Estimated by a model fitted to DFT

[estimated HSE06] polar orthorhombic HfO2, interstitial carbon beside phosphorus in place of one hafnium atom (remark: shallow levels aren't counted): +3/+1 level, VBM-referenced = 3.14 eV
[ML-predicted HSE06] hexagonal La2O3, Al_La substitutional defect with one La atom in an interstitial position as its nearest neighbour (remark: shallow levels aren't counted): +1/0 charge-state transition energy above the VBM = 4.71 eV
[ML-predicted HSE06] zinc-blende ZnS (F-43m), I_S-C_i pair (remark: shallow levels aren't counted): ε(0/-1) referenced to the valence band edge = 2.1 eV
[ML-HSE06] bulk hexagonal BN, nearest-neighbour configuration of I at a site normally held by N and a single Sb atom replacing B (remark: shallow levels aren't counted): ε(+1/0) referenced to the valence band edge = 3.73 eV
[ML-HSE06] zinc-blende CdTe (F-43m), P on Cd's site next to interstitial Li (remark: shallow levels aren't counted): +2/0 thermodynamic level (from VBM) = 0.9 eV
[ML-HSE06] theta-Al2O3, substitutional Be on the Al site immediately neighbouring a single In atom replacing Al (remark: shallow levels aren't counted): E(+1/0) − E_VBM = 0.47 eV
[surrogate HSE06] 2H-MoS2 (P63/mmc), Mg_Mo substitutional defect immediately neighbouring the K_i defect (remark: shallow levels aren't counted): location of ε(-1/-2) above the valence band edge = 0.69 eV
[estimated HSE06] monoclinic ZrO2, Se atom occupying an O site beside In on the Zr site (remark: shallow levels aren't counted): transition level for +3/+1 relative to the VBM = 1.16 eV
[ML-HSE06] CuAu-I ordered InGaAs2 (P-4m2), B atom occupying an In site next to a N_i interstitial, an ordered alloy (remark: shallow levels aren't counted): ε(0/-1) − E_V = 0.53 eV
[ML-HSE06] silicon, complex of substitutional Al on the Si sublattice and a vacant Si site (remark: shallow levels aren't counted): +1/0 level relative to the VBM = 0.21 eV
[ML-HSE06] monoclinic Ga2O3, one Ni atom in an interstitial position paired with an empty O lattice site at nearest-neighbour distance (remark: shallow levels aren't counted): +3/+2 charge-state transition energy above the VBM = 1.7 eV
[ML-HSE06] wurtzite AlN, La occupying one Al site with interstitial Mn as its nearest neighbour (remark: shallow levels aren't counted): +3/+2 thermodynamic level (from VBM) = 0.78 eV
[ML-estimated HSE06] HfZrO4 (Pc), first-neighbour pair formed by Zn substituting for Hf and La occupying one Zr site, an ordered alloy (remark: shallow levels aren't counted): +2/+1 charge-state transition energy above the VBM = 0.42 eV
[ML-predicted HSE06] β-Si3N4, P on Si's site next to S on N's site (remark: shallow levels aren't counted): energy of the 0/-2 transition above the valence band top = 4.48 eV
[surrogate HSE06] wurtzite GaN, complex of a silver atom occupying a gallium site and arsenic on the nitrogen site (remark: shallow levels aren't counted): transition level above valence band (+4/+3) = 0.05 eV
[ML-HSE06] zircon-type ZrSiO4, P on Si's site next to interstitial K (remark: shallow levels aren't counted): ε(0/-2) − E_V = 5.73 eV